Estimates, from a fitted model

Columns: ML-estimated band gap [eV]; ML-estimated modulus of rigidity [GPa]; ML-estimated temperature of fusion [K]; ML-estimated Debye temperature θ_D [K]
HfSe5 | 0.71 13.4 972 156
CaLa2O5Zn | 4.7 62 1984 412
InHg4P5.43Br0.57 | 1.0 25.7 891 209
ClPZn2 | 2.7 21.6 1094 268
Co3O4Se2Sr2Zn | 1.6 35.7 1594 294
CrO3Ta [R-3c] | 0.8 86 2002 431
Nd3InFeS7 | 1.3 27.4 1595 266
AlGeRbS4 | 3.5 12.0 1074 229
LiSb0.9K0.1S2 [C2/c] | 1.6 15.2 854 242
K0.4Cs0.6SmS2 | 3.5 26.2 1808 251
CNNiO [R3m] | 2.7 40.5 1079 430
Gd2.94Y0.06Mg0.5SiS7 | 2.8 32.3 1604 295
Sr0.05Hf0.95P2H4O9 | 6.9 24.8 901 380
Nd2Ir1.6Te0.4O7 | 0.50 57 1738 376
Ga1.9Cu0.1O3 | 4.2 77 1916 555
Be0.25Si0.75 | 0.64 74 1229 660
BiN2NiO10P | 3.1 26.7 872 327
Bi2Cl21Cs4CuSc3 | 2.6 8.2 805 159
Li0.24Cu1.76ZnSnS4 | 1.5 27.9 1217 307
BrHg3O4P | 3.0 18.2 844 181
Ag2CsNdS3 | 2.4 19.7 1266 204
IOSb2 | 1.2 15.7 783 163
Sr0.94Cd0.06O | 5.1 55 2397 412
ordered K2.5Na0.5YbS3O12 | 3.4 20.0 1030 326